Surrogate-model predictions

When a missing Ge atom adjacent to an Al dopant on a Ge site in zinc-blende Si0.5Ge0.5 (an ordered alloy) is calculated with ML-estimated hybrid DFT (HSE06), the binding energy (positive if they attract) (between neutral defects) is 0.66 eV.

When La on Hf's site next to interstitial F in HfO2 (Pca21) is calculated with ML-estimated hybrid DFT (HSE06), the binding energy (positive if they attract) (between neutral defects) is 1.44 eV.

When C at an interstitial site adjacent to an Al dopant on a Ga site in beta-Ga2O3 is calculated with estimated hybrid DFT (HSE06), the binding energy (positive if they attract) (Al_Ga(0) + C_i(+2) → Al_Ga–C_i(+2)) is 0.07 eV.

When Co at an interstitial site adjacent to a Be dopant on a Hf site in zircon-type HfSiO4 is calculated with ML-predicted hybrid DFT (HSE06) (remark: shallow levels aren't counted), the transition level above valence band (-2/-3) is 6.82 eV.

When an As dopant on a Ge site adjacent to an Al dopant on a Ge site in alpha-quartz GeO2 is calculated with ML-predicted hybrid DFT (HSE06), the binding energy (positive if they attract) (Al_Ge(0) + As_Ge(+1) → Al_Ge–As_Ge(+1)) is 0.31 eV.

We ran surrogate hybrid DFT (HSE06) on a missing C atom adjacent to a Mn dopant on a C site in 4H-SiC and found that its binding energy (positive if they attract) (Mn_C(-1) + v_C(-1) → Mn_C–v_C(-2)) is 2.38 eV.

We ran ML-hybrid DFT (HSE06) on diffusion of the Zr_{B}-V_{B} complex in zinc-blende BAs (+2 charge state) and found that its migration barrier is 4.08 eV.

We ran ML-predicted hybrid DFT (HSE06) on a W dopant on a Zr site adjacent to a Mg dopant on a Hf site in ordered Hf0.5Zr0.5O2 (Pc) (an ordered alloy) (remark: shallow levels aren't counted) and found that its transition level above valence band (-1/-2) is 3.94 eV.

When a Ti substitutional adjacent to a B substitutional in c-Si is calculated with ML-predicted hybrid DFT (HSE06), the binding energy (positive if they attract) (between neutral defects) is 0.15 eV.

We ran estimated hybrid DFT (HSE06) on Mg on Ga's site next to Ti on Zn's site in InGaZnO4 (P2/m) (an ordered alloy) and found that its binding energy (positive if they attract) (Mg_Ga(-1) + Ti_Zn(+2) → Mg_Ga–Ti_Zn(+1)) is 0.77 eV.

We ran ML-hybrid DFT (HSE06) on Cr at an interstitial site adjacent to a C dopant on a Zr site in monoclinic ZrO2 and found that its binding energy (positive if they attract) (C_Zr(0) + Cr_i(0) → C_Zr–Cr_i(0)) is 2.23 eV.

We ran ML-estimated hybrid DFT (HSE06) on an O interstitial adjacent to Li at an interstitial site in α-quartz SiO2 (remark: shallow levels aren't counted) and found that its transition level above valence band (0/-1) is 3.18 eV.